Crystal  Symmetry  Case  Theory  Remark  Formation energy at the VBM for charge state -1 [eV]
Ga3O3(PO4)  R3m  N on O's site, in the growth that favours it most  ML-r²SCAN with HSE06 band edges  further charges may be stable  4.74
FeGa3O6  P-1  Mg_Ga, under the most favorable growth conditions for the defect  ML-r²SCAN with HSE06 band edges  further charges may be stable  2.79
C2CaO6Sr  Pmc2_1  H_i, under the most favorable growth conditions for the defect  ML-r²SCAN with HSE06 band edges  further charges may be stable  5.65
O2SSeSr2Zn2  P3m1  Fe_Zn, under the most favorable growth conditions for the defect  ML-r²SCAN with HSE06 band edges  further charges may be stable  3.49
CaNb2O4  Pbcm  C on O's site, in the growth that favours it most  ML-r²SCAN with HSE06 band edges  further charges may be stable  3.12
CuPt2S4  P2/m  N_S, under the most favorable growth conditions for the defect  ML-r²SCAN with HSE06 band edges  further charges may be stable  4.12
AuLuTe4Zn2  Imm2  V_Au, under the most favorable growth conditions for the defect  ML-r²SCAN with HSE06 band edges  further charges may be stable  0.51
Bi2BrO4Tb  P4/mmm  H_i, under the most favorable growth conditions for the defect  ML-r²SCAN with HSE06 band edges  further charges may be stable  4.16